A fitted model's guesses for materials that may not exist:

crystal	symmetry	functional	remark	result
Er4N2S3	Pnnm	ML-GW (G₀W₀@r2SCAN)	4f levels left out	estimated least direct gap with spin-orbit coupling 2.97 eV
Ba₃SiO₆	#15	ML-r2SCAN meta-GGA	-	density 5.35 g/cm³
NaSn₂P₃O₁₂	#148	ML-r2SCAN meta-GGA	-	mean longitudinal polar phonon 62.6 meV
HfSc₄N₅(011) slab	#71	ML-r2SCAN meta-GGA	-	tensile surface stress averaged over directions 0.77 N/m
Sn₃V₂YO₁₂	#4	ML-r2SCAN meta-GGA	-	hole polaron binding 279 meV
ZnAs₂F₈	#15	ML-r2SCAN+rVV10 shifted to the HSE06 gap	-	estimated onset above band gap 0.141 eV
UTiCuO₆	#15	ML-r2SCAN shifted to the HSE06 gap	-	direct absorption at 589 nm 0.0 per μm
InRb₇As₈	#221	ML-r2SCAN meta-GGA	-	gap slope with pressure 55 meV/GPa
Pr2Ta3O8Se2	Pnnm	ML-r2SCAN meta-GGA	-	Poisson ratio 0.290
Fe₁₀CrSi₃	#191	ML-r2SCAN meta-GGA	-	universal anisotropy index 1.37
SnNiNb₂	#123	ML-r2SCAN meta-GGA	-	permittivity at 633 nm (ε1) -0.4
Sr₆NiP₂Mg	#14	ML-r2SCAN+rVV10	-	formation energy with spin-orbit coupling -0.57 eV/atom
Ti2RuSb	Ama2	ML-r2SCAN meta-GGA	-	magnetisation 0.045 T
AgTa₂KO₆	#2	ML-r2SCAN meta-GGA	-	electron polaron mass 1.92 m_e
Nb₂Ra₄TeO₁₂	#121	ML-r2SCAN meta-GGA	-	largest longitudinal e 1.33 C/m²
Sc7Nb13Co7N30	P-3m1	ML-r2SCAN meta-GGA	-	size of the spin polarisation at Fermi level 3.4 %